Surrogate-model predictions

Calculations on cubic NbN (100)/TiSi2 (021) [Cmcm] with ML-r2SCAN+rVV10 yield an ideal work of separation (W_sep) of 1.72 J/m².

With ML-r2SCAN+rVV10, we obtain for tetragonal YB4 (001)/cubic NaI (100) (remark: this method failed a lab check: work of separation) an ideal work of separation (W_sep) of 0.89 J/m².

With ML-r2SCAN+rVV10, we obtain for monoclinic Gd3BiO3 (100)/cubic ZnSe (110) an ideal work of separation (W_sep) of 0.99 J/m².

Calculations on cubic CsCl (100)/cubic ZnSe (110) with ML-r2SCAN+rVV10 yield an ideal work of separation (W_sep) of 0.51 J/m².

With ML-r2SCAN+rVV10, we obtain for hexagonal Tc (10-11)/monoclinic MoO2 (010) an ideal work of separation (W_sep) of 3.17 J/m².

With ML-r2SCAN+rVV10, we obtain for TiAl-terminated Ti3AlN (111) with an Ir (001) overlayer (remark: this method has passed no lab check, and failed one on pairs that react) a separation work of 6.53 J/m².

Calculations on orthorhombic V6Si5 (010)/tetragonal Ti5Te4 (110) with ML-r2SCAN+rVV10 yield an ideal work of separation (W_sep) of 1.58 J/m².

Calculations on cubic YRh2 (110)/orthorhombic RuSb2 (110) with ML-r2SCAN+rVV10 (remark: this method failed a lab check: work of separation) yield an ideal work of separation (W_sep) of 2.74 J/m².

Calculations on orthorhombic Ni2Si (100)/hexagonal Be (10-10) with ML-r2SCAN+rVV10 yield an ideal work of separation (W_sep) of 4.29 J/m².

Calculations on cubic Mo3Ge (100)/cubic VH2 (111) with ML-r2SCAN+rVV10 yield an ideal work of separation (W_sep) of 3.05 J/m².

Calculations on I4/mmm VNi3(001) on Fm-3m NdS(100) with ML-r2SCAN+rVV10 yield an ideal work of separation (W_sep) of 2.48 J/m².

Calculations on cubic SrF2 (110)/triclinic Ca2V2O7 (001) with ML-r2SCAN+rVV10 yield an ideal work of separation (W_sep) of 0.7 J/m².

With ML-r2SCAN+rVV10, we obtain for tetragonal Mo2N (001)/cubic ThRh3 (111) an ideal work of separation (W_sep) of 3.27 J/m².

With ML-r2SCAN+rVV10, we obtain for orthorhombic YGe (001)/orthorhombic SrZrO3 (001) (remark: this method failed a lab check: work of separation) an ideal work of separation (W_sep) of 1.41 J/m².

Calculations on BeO (10−10) with a Re (0001) overlayer with ML-r2SCAN+rVV10 (remark: this method failed a lab check: a work of adhesion's change between two substrates) yield a separation work of 0.89 J/m².

Calculations on Fm-3m Ca(100) on Pnma BaCO3(101) with ML-r2SCAN+rVV10 (remark: this method failed a lab check: work of separation) yield an ideal work of separation (W_sep) of 0.69 J/m².

With ML-r2SCAN+rVV10, we obtain for hexagonal ScTe (10-13)/hexagonal MoP (0001) an ideal work of separation (W_sep) of 2.98 J/m².

Calculations on hexagonal Ti2AlN (0001)/cubic MgPd (111) with ML-r2SCAN+rVV10 yield an ideal work of separation (W_sep) of 3.66 J/m².

With ML-r2SCAN+rVV10, we obtain for tetragonal MgF2 (110)/tetragonal KInTe2 (211) an ideal work of separation (W_sep) of 0.48 J/m².

Calculations on tetragonal TaO2 (110)/cubic Al (111) with ML-r2SCAN+rVV10 yield an ideal work of separation (W_sep) of 1.66 J/m².

Calculations on cubic BP (110)/rhombohedral Tl2O (0001) with ML-r2SCAN+rVV10 yield an ideal work of separation (W_sep) of 0.4 J/m².

Calculations on tetragonal CdSnAs2 (101)/cubic PbSe (110) with ML-r2SCAN+rVV10 yield an ideal work of separation (W_sep) of 0.62 J/m².

With ML-r2SCAN+rVV10, we obtain for orthorhombic Pt2Ge3 (100)/hexagonal Tl (0001) an ideal work of separation (W_sep) of 1.8 J/m².

With ML-r2SCAN+rVV10, we obtain for V2O5 (001) with a Co (0001) overlayer (remark: this method failed a lab check: a work of adhesion's change between two substrates) a separation work of 1.35 J/m².